ML estimates for known or invented materials

ML-r²SCAN run on Sr-doped hcp-Co at 550 K finished: free energy of segregation to grain boundaries = -1.87 eV
ML-r²SCAN run on Ti dissolved in Ni at 700 K finished: free energy of segregation to grain boundaries = -0.39 eV
ML-r²SCAN run on Cd in Ta at 800 K finished: free energy of segregation to grain boundaries = -0.41 eV
ML-r²SCAN run on C dissolved in Al at 500 K finished: free energy of segregation to grain boundaries = -0.49 eV
ML-r²SCAN run on Ga dissolved in W at 450 K finished: free energy of segregation to grain boundaries = -1.02 eV
ML-r²SCAN run on P dissolved in Pd at 550 K finished: free energy of segregation to grain boundaries = -1.31 eV
ML-r²SCAN run on Cd dissolved in Mo at 700 K finished: free energy of segregation to grain boundaries = -0.99 eV
ML-r²SCAN run on Co dissolved in Pd at 750 K finished: free energy of segregation to grain boundaries = -0.17 eV
ML-r²SCAN run on Bi dissolved in Pd at 600 K finished: free energy of segregation to grain boundaries = -0.41 eV
ML-r²SCAN run on H in Al at 550 K finished: free energy of segregation to grain boundaries = -0.20 eV
ML-r²SCAN run on Pd dissolved in Al at 400 K finished: free energy of segregation to grain boundaries = -0.40 eV
ML-r²SCAN run on Y dissolved in Cu at 400 K finished: free energy of segregation to grain boundaries = -1.47 eV